Formula  Space group  Case  Functional  Remark  Result
ordered Ga$_{0.125}$Al$_{0.875}$N  Cm  Mn$_{Al}$  an ML model of the study of a defect (r²SCAN, against HSE06's band edges, with one trapped carrier's self-interaction removed)  further charges may be stable  formation energy of the defect with the Fermi level at mid-gap, under growth conditions that favour it 1.43 eV
YCuSe$_2$  P3m1  Y$_{i}$, optimal growth conditions for forming the defect  ML-r²SCAN+rVV10 with HSE06 band edges  further charges may be stable  defect formation energy at mid-gap 3.71 eV
MgZnSe2  R3m  Li on Zn's site, in the growth that favours it most  ML-r²SCAN+rVV10 with HSE06 band edges  further charges may be stable  defect formation energy at mid-gap 0.12 eV
Zn$_2$Mo$_3$O$_8$  P6$_3$mc  Nb$_{Mo}$  an ML model of the study of a defect (r²SCAN, against HSE06's band edges)  further charges may be stable  formation energy of the defect with the Fermi level at mid-gap, under growth conditions that favour it 1.59 eV
ferroelectric orthorhombic ZrO$_2$  -  Nb$_{Zr}$, optimal growth conditions for forming the defect  ML-r²SCAN with HSE06 band edges  further charges may be stable  defect formation energy at mid-gap 0.10 eV
SmSI-type HfNCl  -  Br$_{Cl}$  an ML model of the study of a defect (r²SCAN+rVV10, against HSE06's band edges, with one trapped carrier's self-interaction removed)  further charges may be stable  formation energy of the defect with the Fermi level at mid-gap, under growth conditions that favour it 0.17 eV
Ag2MgSiTe4  I-42m  Te vacancy, in the growth that favours it most  ML-r²SCAN+rVV10 with HSE06 band edges  further charges may be stable  defect formation energy at mid-gap 2.14 eV
CuSc2AsS2  R3m  Zr on Sc's site, in the growth that favours it most  ML-r²SCAN+rVV10 with HSE06 band edges  further charges may be stable  defect formation energy at mid-gap 0.49 eV
InS  Pnnm  H$_{i}$, optimal growth conditions for forming the defect  ML-r²SCAN with HSE06 band edges  further charges may be stable  defect formation energy at mid-gap 1.26 eV
HfAs$_2$O$_7$  Pa$\bar{3}$  As$_{Hf}$, optimal growth conditions for forming the defect  ML-r²SCAN with HSE06 band edges  further charges may be stable  defect formation energy at mid-gap 1.36 eV
BeAs$_2$  C2/c  Cd$_{As}$, optimal growth conditions for forming the defect  ML-r²SCAN with HSE06 band edges  further charges may be stable  defect formation energy at mid-gap 2.32 eV
NdAlO$_3$  I4/mcm  Ta$_{Al}$, optimal growth conditions for forming the defect  ML-r²SCAN with HSE06 band edges  further charges may be stable  defect formation energy at mid-gap -1.54 eV
ZnBi$_4$Si$_5$O$_{17}$  P2$_1$/m  Pb$_{Bi}$, optimal growth conditions for forming the defect  ML-r²SCAN with HSE06 band edges  further charges may be stable  defect formation energy at mid-gap 0.09 eV
Li$_2$ZnSiSe$_2$S$_2$  C2  V$_{Li}$, optimal growth conditions for forming the defect  ML-r²SCAN with HSE06 band edges  further charges may be stable  defect formation energy at mid-gap 0.17 eV
AgBiSCl$_2$  Cmcm  Co$_{Bi}$, optimal growth conditions for forming the defect  ML-r²SCAN with HSE06 band edges  further charges may be stable  defect formation energy at mid-gap 1.22 eV
CdZnP4  C2221  Cd on Zn's site, in the growth that favours it most  ML-r²SCAN+rVV10 with HSE06 band edges  further charges may be stable  defect formation energy at mid-gap 0.08 eV